Within ML-DFT-r2SCAN, Ni12Ga5As (#71) is found to have a ΔEf of -0.28 eV atom⁻¹.

the (101) BiMnGaO5 surface (#55) (from the bulk band edges) was studied in ML-r²SCAN+U, where its ionization potential (IP) equals 5.67 eV.

Within ML-r²SCAN with HSE06 band edges, a Cd antisite on the Na site in Na2CdTeS (#46) (growth conditions most conducive to defect formation) (remark: further charges may be stable) is found to have a formation energy (EF = Eg/2) of 0.24 eV.

ThMnAsN (#129) was studied in ML-DFT-r2SCAN (remark: without LO-TO splitting), where its ω_max(Γ) equals 542 cm⁻¹.

Within ML-r²SCAN with hybrid band edges, a WSe2 monolayer channel with a Hf0.7Ta0.3O1.31N0.56 dielectric (remark: a learned potential made the glass; this method failed a lab check) is found to have a conduction band offset of Hf0.7Ta0.3O1.31N0.56 with respect to WSe2 of 0.68 eV.

Co on Ca's site in BaCa2Si3O9 (P-1) was studied in ML-r²SCAN with HSE06 band edges (remark: further charges may be stable), where its (0/-) level relative to the valence band maximum equals 5.06 eV.

Within ML-DFT-r2SCAN, Hf3Ca on amorphous ZrO2 (remark: a learned potential made the glass) is found to have a W_sep (unrelaxed) of 3.55 J/m^2.

Within ML-DD-r²SCANH with spin-orbit coupling, BaCoB2O5 (#44) is found to have an estimated electronic band gap of 5.80 eV.

Zn5Al6 (#12) was studied in ML-DFT-r2SCAN, where its unscreened plasma frequency equals 8.58 eV.

Within ML-r²SCANh, Y24SbRh6S7 (#2) is found to have an estimated electronic band gap of 0.00 eV.

Within ML-r²SCAN+rVV10, amorphous Al0.58Ta0.42O1.92 (remark: a learned potential made the glass) is found to have a formation energy E_f of -3.11 eV atom⁻¹.

amorphous Zr0.66Mg0.14Ta0.1Hf0.1O1.91 was studied in ML-DFT-r2SCAN (remark: a learned potential made the glass), where its ε(0) equals 22.0.

Within ML-DFT-r2SCAN, Tl5VBi9SbO21 (#36) is found to have a modulus of elasticity in shear of 18.8 GPa.

ZrPtAl5 (P4/mmm) was studied in ML-DFT-r2SCAN, where its incompressibility equals 122 GPa.

Within ML-DFT-HSE06, Nd3NiAlSe7 (#173) is found to have a high-frequency dielectric constant of 7.26.

BeCd3Cu9Ag3Te16 (#69) was studied in ML-DFT-HSE06, where its estimated electronic band gap equals 0.00 eV.

Within ML-r²SCAN+rVV10, CsLiBr2 (Ia-3d) is found to have a hole eff. mass of 2.14 m_e.

Within ML-r²SCAN+rVV10, the (100) surface of ClO2 (P21/m) is found to have an E_surf of 0.12 J/m^2.

Within ML-DFT-r2SCAN, Li3Pt3Sn2 (#199) is found to have an estimated electronic band gap of 0.00 eV.

Nb4MoC2 (#63) was studied in ML-DFT-r2SCAN, where its incompressibility equals 244 GPa.

the (011) Co3In2Ga2 surface (#71) was studied in ML-DFT-r2SCAN, where its E_surf equals 1.23 J/m^2.

Within ML-r²SCAN+U, CsLiMo3O10 (Pnma) is found to have an incompressibility of 35.4 GPa.

Within ML-DFT-r2SCAN, the (001) surface of La5Mg10Ag4Sn3 (P4/mmm) is found to have an E_surf of 0.82 J/m^2.

CuPd(110) on V2C(111) (ζ-Fe2N structure) was studied in ML-r²SCAN+rVV10 (remark: this method failed a lab check), where its work of separation W_sep equals 3.55 J/m^2.